Rough figures, taken from calculations and perturbed at random

According to approximate HSE06, the tin–chromium complex (Sn_Si–Crᵢ) in Si has a pairing energy (neutral defects, energy released on pairing) of 0.12 eV.

At the approximate HSE06 level, the scandium–fluorine complex (Sc_Hf–Fᵢ) in m-HfO₂ (remark: the host may rearrange around Sc_Hf–F_i(-1); Sc_Hf–F_i can rearrange into a lower defect; the host may rearrange around F_i(0); F_i can rearrange into a lower defect) shows a pairing energy (Sc_Hf⁻ + Fᵢ⁰ ⇌ (Sc_Hf-Fᵢ)⁻, energy released on pairing) of 0.23 eV.

According to approximate HSE06, the gallium–vacancy complex (Ga_Mg–V_O) in MgO has a pairing energy (Ga_Mg⁰ + V_O⁰ ⇌ (Ga_Mg-V_O)⁰, energy released on pairing) of 0.77 eV.

According to approximate HSE06, the carbon–germanium complex (C_O–Ge_Ga) in β-Ga₂O₃ (C2/m) has a pairing energy (C_O²⁻ + Ge_Ga⁺ ⇌ (C_O-Ge_Ga)⁻, energy released on pairing) of 1.81 eV.

According to approximate HSE06, the gallium–gallium complex (Ga_Zn–Ga_Zn) in InGaZnO₄ (P2/m) (ordered alloy phase) has a pairing energy (neutral defects, energy released on pairing) of -0.56 eV.

At the approximate HSE06 level, Ga on Hf's site next to Si on Hf's site in HfZrO4 (Pc) (an ordered alloy) shows a pairing energy (Ga_Hf⁻ + Si_Hf⁰ ⇌ (Ga_Hf-Si_Hf)⁻, energy released on pairing) of 0.29 eV.

According to approximate HSE06, O on S's site next to a vacancy of S in 2H-WS2 (P63/mmc) has a pairing energy (Fermi energy at mid-gap, energy released on pairing) of 0.23 eV.

At the approximate HSE06 level, the magnesium–vacancy complex (Mg_B–V_B) in c-BN (remark: Mg_B–v_B(0) can rearrange into a lower defect; Mg_B–v_B can rearrange into a lower defect) shows a pairing energy (Mg_B⁰ + V_B⁰ ⇌ (Mg_B-V_B)⁰, energy released on pairing) of 0.72 eV.

According to approximate HSE06, C on Si's site next to Hf on Si's site in β-Si3N4 (P63/m) (remark: some electrons of C_Si–Hf_Si(-4) may be the host's own; C_Si–Hf_Si(-4) may not be converged; some electrons of Hf_Si(-2) may be the host's own) has a pairing energy (C_Si²⁻ + Hf_Si²⁻ ⇌ (C_Si-Hf_Si)⁴⁻, energy released on pairing) of 1.3 eV.

According to approximate HSE06, Cu on Zn's site next to interstitial Li in wurtzite ZnO (P63mc) has a pairing energy (Cu_Zn⁰ + Liᵢ⁺ + e⁻ ⇌ (Cu_Zn-Liᵢ)⁰, energy released on pairing) of 0.83 eV.

At the approximate HSE06 level, Hf on In's site next to interstitial O in bixbyite In2O3 (Ia-3) shows a pairing energy (Fermi energy at the conduction band edge, energy released on pairing) of 1.33 eV.

According to approximate HSE06, the calcium–phosphorus complex (Ca_Ga–P_N) in GaN (remark: Ca_Ga–P_N can rearrange into a lower defect) has a pairing energy (neutral defects, energy released on pairing) of 0.19 eV.

According to approximate HSE06, the carbon–hydrogen complex (C_Si–Hᵢ) in 4H-SiC has a pairing energy (C_Si⁰ + Hᵢ⁰ ⇌ (C_Si-Hᵢ)⁰, energy released on pairing) of 2.1 eV.

At the approximate HSE06 level, the hafnium–phosphorus complex (Hf_Ge–P_Ge) in alpha-quartz GeO₂ (P3₁21) (remark: the host may rearrange around Hf_Ge–P_Ge(-1); the host may rearrange around P_Ge(-1)) shows a pairing energy (Hf_Ge⁰ + P_Ge⁻ ⇌ (Hf_Ge-P_Ge)⁻, energy released on pairing) of 0.94 eV.

According to approximate HSE06, the arsenic–silicon complex (As_Ga–Si_Ga) in GaAs has a pairing energy (As_Ga⁺ + Si_Ga⁺ ⇌ (As_Ga-Si_Ga)²⁺, energy released on pairing) of -0.15 eV.

According to approximate HSE06, P on Se's site next to interstitial H in 2H-WSe2 (P63/mmc) has a pairing energy (Fermi energy at mid-gap, energy released on pairing) of 1.51 eV.

According to approximate HSE06, Ti on Al's site next to Zn on Al's site in alpha-Al2O3 (R-3c) has a pairing energy (Ti_Al⁰ + Zn_Al⁻ ⇌ (Ti_Al-Zn_Al)⁻, energy released on pairing) of -0.23 eV.

According to approximate HSE06, the boron–fluorine complex (B_Si–F_O) in Si₂N₂O (Cmc2₁) (remark: B_Si–F_O(-2) is lower with its parts further apart; the host may rearrange around B_Si–F_O(-2)) has a pairing energy (B_Si⁻ + F_O⁻ ⇌ (B_Si-F_O)²⁻, energy released on pairing) of -0.95 eV.

According to approximate HSE06, the hafnium–vacancy complex (Hf_Zr–V_O) in baddeleyite (ZrO₂) has a pairing energy (Fermi energy at the conduction band edge, energy released on pairing) of 0.06 eV.

According to approximate HSE06, the fluorine–fluorine complex (F_S–F_S) in molybdenite (MoS₂) (P6₃/mmc) has a pairing energy (F_S⁻ + F_S⁰ ⇌ (F_S-F_S)⁻, energy released on pairing) of -0.03 eV.

According to approximate HSE06, P on Ge's site next to Sb on Ge's site in diamond-cubic Ge (Fd-3m) has a pairing energy (neutral defects, energy released on pairing) of 0.2 eV.

According to approximate HSE06, Hf on Al's site next to Zn on Al's site in wurtzite AlN (P63mc) has a pairing energy (Hf_Al⁺ + Zn_Al⁻ ⇌ (Hf_Al-Zn_Al)⁰, energy released on pairing) of 0.29 eV.

At the approximate HSE06 level, the tellurium–tellurium complex (Te_P–Te_P) in GaP (remark: the host may rearrange around Te_P–Te_P(0)) shows a pairing energy (Fermi energy at the conduction band edge, energy released on pairing) of 0.34 eV.